Values estimated by a neural network for possibly hypothetical materials

BaMg$_{2}$Bi$_{2}$(0001)/RbLaSe$_{2}$(10$\bar{1}$4) interface by ML-r²SCAN+rVV10 with HSE06 band edges → valence band offset (BaMg$_{2}$Bi$_{2}$ relative to RbLaSe$_{2}$) 2.1 eV
β-AlIn$_{0.5}$Ga$_{0.5}$O$_{3}$/β-Al$_{1.25}$In$_{0.25}$Ga$_{0.5}$O$_{3}$ heterojunction on β-Al$_{0.25}$Ga$_{1.75}$O$_{3}$($\bar{2}$01) by an ML model of a dielectric-dependent hybrid + spin-orbit coupling (remark: this method failed a lab check) → conduction band offset (β-Al$_{1.25}$In$_{0.25}$Ga$_{0.5}$O$_{3}$ relative to β-AlIn$_{0.5}$Ga$_{0.5}$O$_{3}$) 0.5 eV
Ga$_{2}$Bi$_{2}$Zn in #139 by ML-r²SCAN → plasma energy ħω_p 7.5 eV
Eu$_{3}$Tl$_{2}$ in #127, Tl–Eu exchange defect, charge: 0 by ML-r²SCAN → total energy change on exchanging the positions of two nearby atoms 1.6 eV
a-Ge$_{0.58}$As$_{0.22}$Se$_{0.14}$Sb$_{0.06}$ by ML-r²SCAN+D3 (remark: a learned potential made the glass) → estimated electronic gap not counting tail states 1.2 eV
Ir$_{2}$RuC$_{2}$(100) surface in #58 by ML-r²SCAN → work function 5.3 eV
La$_{2}$TiMnO$_{6}$ in #148 by ML-PBEsol+U → static k value 49
Lu$_{2}$Mo$_{4}$O$_{15}$ in #14, magnesium atom occupying a lutetium lattice site by ML-r²SCAN with HSE06 band edges (remark: further charges may be stable) → (0/-) acceptor level above the valence band 1.3 eV
Mg(0001) on top of NbBO$_{4}$(110) by ML-r²SCAN+rVV10 (remark: this method failed a lab check) → ideal work of separation (W$_{sep}$) 1.5 J m⁻²
a-Se$_{0.48}$Ge$_{0.26}$Si$_{0.26}$ by an ML model of a learned potential → density 3.8 g/cm3
TiMnPd$_{14}$ in #123 by ML-r²SCAN → estimated band gap E$_{g}$ 0.0 eV
a-Te$_{0.73}$As$_{0.2}$Si$_{0.07}$ by ML-r²SCAN+D3 (remark: a learned potential made the glass) → energy of formation 0.1 eV per atom
Sr2Y2ScAl4Ag in C2/m by ML-r²SCAN → shear modulus G 29 GPa
β-Al$_{1.5}$Ga$_{0.5}$O$_{3}$/β-Al$_{0.25}$In$_{0.25}$Ga$_{1.5}$O$_{3}$ heterojunction on β-Al$_{1.25}$In$_{0.5}$Ga$_{0.25}$O$_{3}$($\bar{2}$01) by an ML model of a dielectric-dependent hybrid + spin-orbit coupling (remark: this method failed a lab check) → conduction band offset (β-Al$_{0.25}$In$_{0.25}$Ga$_{1.5}$O$_{3}$ relative to β-Al$_{1.5}$Ga$_{0.5}$O$_{3}$) -1.0 eV
amorphous Hf68Co22Si10 oxide by ML-r²SCAN+rVV10 (remark: a learned potential made the glass) → density 8.2 g/cm3
crystalline Mo3MnC4 on amorphous ZrO2 by ML-r²SCAN (remark: a learned potential made the glass) → W$_{sep}$ (unrelaxed) 1.4 J m⁻²